Neural-network predictions for known or invented materials (not first-principles results):

compound & symmetry & case & method & remark & E(+/0) - E$_{VBM}$ [eV] \\
\hline
SiSe2 & P21/c & P on Si's site & ML-HSE06 & further charges may be stable & 1.78 \\